Machine-learning estimates, not calculations

α-Al2O3, single Be atom replacing Al immediately neighbouring an extra F atom between lattice sites
functional: ML-estimated HSE06
binding energy with the Fermi level at the conduction band's bottom: -0.24 eV

4H-SiC, Cu_Si-Mg_Si complex
functional: ML-predicted HSE06
complex binding energy, Cu_Si(0) + Mg_Si(0) → Cu_Si–Mg_Si(0): 0.43 eV

quartz (SiO2) (P3221), single Cu interstitial immediately neighbouring one Cd atom in place of a host Si atom
functional: estimated HSE06
binding energy of the pair in charge state -3: -0.18 eV

Hf0.5Zr0.5O2 in hafnia's polar orthorhombic form, with Hf and Zr in alternate (001) planes, sodium atom occupying a zirconium site beside a La_Zr substitution
functional: ML-estimated HSE06
remark: shallow levels aren't counted
transition level for +1/0 relative to the VBM: 0.6 eV

monoclinic HfO2 (P21/c), W on Hf's site next to interstitial Cu
functional: estimated HSE06
remark: shallow levels aren't counted
transition level below conduction band (+2/+1): 2.45 eV

m-ZrO2, C-on-Zr substitution and O occupying one Zr site on neighbouring sites
functional: surrogate HSE06
remark: shallow levels aren't counted
-2/-4 level below the conduction band minimum: 1.07 eV

bixbyite In2O3, substitutional Ga on the In site and a vacant O site side by side
functional: estimated HSE06
binding energy (positive if they attract) (Ga_In(0) + v_O(+2) → Ga_In–v_O(+2)): 0.49 eV

diamond (C), C monovacancy paired with substitutional B on the C site at nearest-neighbour distance
functional: estimated HSE06
binding energy (positive if they attract) (B_C(-1) + v_C(-1) → B_C–v_C(-2)): 1.28 eV

wurtzite GaN, nearest-neighbor pair of a Cr atom at an interstitial site and W at a Ga site
functional: ML-predicted HSE06
binding energy (positive if they attract) (W_Ga(+1) + Cr_i(0) → W_Ga–Cr_i(+1)): 1.16 eV

wurtzite AlN, S_N with a neighbouring V_N in the 0 charge state
functional: estimated r2SCAN
kinetic barrier to long-range diffusion: 5.22 eV

quartz-type GeO2, S_i^-2
functional: ML-estimated HSE06
migration barrier: 0.51 eV